formula	space group	theory	absorptive part of the interband relative permittivity at 2 eV
chromium copper bismuth sulfide (CrCuBi₅S₁₀)	R3̄m, no. 166	ML-r2SCAN	4.5
Sr-Mg-Ag compound Sr₅Mg₄Ag₄	I4/m, no. 87	ML-r2SCAN	9
La-Ni-Ga compound La₄NiGa₃	Pmm2, no. 25	ML-r2SCAN	20
Pt₂Pd₇Ga₇InSr₈	P2₁/c, no. 14	ML-r2SCAN	13
SnN	I4mm	ML-r2SCAN	3.3
Sr-Mg-Ga-Ni compound Sr₁₆Mg₃Ga₉Ni₁₄	Cmmm, no. 65	ML-r2SCAN	13
Sc-Mn-Ga-Sn compound Sc₂Mn₂GaSn₃	C2/m, no. 12	ML-r2SCAN	21
cerium titanium antimonide (Ce₆TiSb₂)	P6̄2m, no. 189	ML-r2SCAN	19
Zr₃SiNiRu₆	P2₁/m, no. 11	ML-r2SCAN	26
sodium protactinium telluride (NaPaTe₂)	R3̄m, no. 166	ML-r2SCAN+rVV10	1.3
Pt₂₁In₈V₃Y₁₄Dy₂	R3̄m, no. 166	ML-r2SCAN	16
Y2CoNi9	Pmma	ML-r2SCAN	22